Crystal, Space group, Case, Theory, Remark, Result
Na3 S3 Sb1, I-43m, Li interstitial (Li_i), ML-r2SCAN with HSE06 band edges, further charges may be stable, (+/0) thermodynamic transition level above the valence band edge 2.4 eV
Ba2 O4 Ti1, I4/mmm, "(110) facet, from the bulk band edges", ML-r2SCAN, -, ionisation energy 5.4 eV